Estimated by a model fitted to DFT

Task: estimate the estimated r2SCAN+rVV10 result for Ta(110) on B-ended MgB2(10−14) (aluminium diboride structure) (remark: this method has passed no lab check, and failed one on pairs that react).
Answer: work of separation 3.42 J/m²

Q: What does estimated r2SCAN+rVV10 give for the tetragonal CrO<sub>2</sub> (110)/cubic Cu (111) interface?
A: The work of separation is 1.69 J/m².